Estimates for ideal, clean interfaces

compound & functional & remark & result \\
\hline
Al(111) (Fm-3m)/Mo3Te4(01-12) (R-3) interface & ML-predicted r2SCAN+rVV10 & - & separation work 0.68 J/m2 \\
CdS(11-20) (P63mc)/Ca2V2O7(100) (P-1) interface & ML-predicted r2SCAN+rVV10 & - & separation work 0.73 J/m2 \\
BaTiO3(100) (P4mm)/Li3N(11-20) (P6/mmm) interface & ML-predicted r2SCAN+rVV10 & - & separation work 2.86 J/m2 \\
C2/c CaGa4O7(20-1) on Pnma Sn2S3(001) & ML-predicted r2SCAN+rVV10 & - & separation work 0.47 J/m2 \\
Rh(100) (Fm-3m)/MnPd(110) (P4/mmm) interface & ML-predicted r2SCAN+rVV10 & - & separation work 4.21 J/m2 \\
TiTe2(0001) (P-3m1)/NiSb2(010) (Pnnm) interface & ML-predicted r2SCAN+rVV10 & - & separation work 0.39 J/m2 \\
I4/mmm La2BiO2(101) on P63/mmc Ti2GaC(0001) & ML-predicted r2SCAN+rVV10 & - & separation work 2.77 J/m2 \\
Cu(100) (Fm-3m)/As(0001) (R-3m) interface & ML-predicted r2SCAN+rVV10 & - & separation work 1.42 J/m2 \\
ScGe2(010) (Cmcm)/Fe3O4(100) (Fd-3m) interface & ML-predicted r2SCAN+rVV10 & - & separation work 2.32 J/m2 \\
P63mc InN(10-10) on Pnnm InS(101) & ML-predicted r2SCAN+rVV10 & - & separation work 1.35 J/m2 \\
Mo5Ge3(110) (I4/mcm)/Mg2Sn(110) (Fm-3m) interface & ML-predicted r2SCAN+rVV10 & this method failed a lab check: work of separation & separation work 2.03 J/m2 \\
ScF3(110) (Pm-3m)/BaSnO3(100) (Pm-3m) interface & ML-predicted r2SCAN+rVV10 & - & separation work 0.9 J/m2 \\
Fm-3m SnTe(110) on I4/mmm La2O2Te(103) & ML-predicted r2SCAN+rVV10 & - & separation work 0.59 J/m2 \\
Y(0001) on Si-ended Mo5Si3(110) (W5Si3 structure) & ML-predicted r2SCAN+rVV10 & this method has passed no lab check, and failed one on pairs that react & ideal work of separation (W_sep) 3.12 J/m2 \\
NdMg2(110) (Fd-3m)/PtS2(0001) (P-3m1) interface & ML-predicted r2SCAN+rVV10 & this method failed a lab check: work of separation & separation work 2.11 J/m2 \\
Ru2Si(001) (Pnma)/NbRh3(100) (Pm-3m) interface & ML-predicted r2SCAN+rVV10 & - & separation work 4.63 J/m2 \\